1. a-Pd16Se84 (at.%): ML-r²SCAN+D3 (remark: a learned potential made the glass) energy of formation (E_form) -0.15 eV/atom
2. a-(SiO2)0.98(Al2O3)0.02: ML-r2SCAN (remark: a learned potential made the glass) energy of formation (E_form) -2.92 eV/atom
3. a-(Al2O3)0.39(SiO2)0.529(Sc2O3)0.081: ML-r2SCAN (remark: a learned potential made the glass) energy of formation (E_form) -3.10 eV/atom
4. a-Ge17Sb13Se42S28 (at.%): ML-r²SCAN+D3 (remark: a learned potential made the glass) energy of formation (E_form) -0.17 eV/atom
5. amorphous Se90Ti10 oxide: ML-r2SCAN (remark: a learned potential made the glass) energy of formation (E_form) -1.54 eV/atom
6. a-Al10As22Sb21Te47 (at.%): ML-r²SCAN+D3 (remark: a learned potential made the glass) energy of formation (E_form) -0.05 eV/atom
7. amorphous Y51Si38Al11 oxynitride with 12% N: ML-r2SCAN (remark: a learned potential made the glass) energy of formation (E_form) -3.17 eV/atom
8. a-(MgO)0.449(SiO2)0.427(La2O3)0.124: ML-r2SCAN (remark: a learned potential made the glass) energy of formation (E_form) -3.15 eV/atom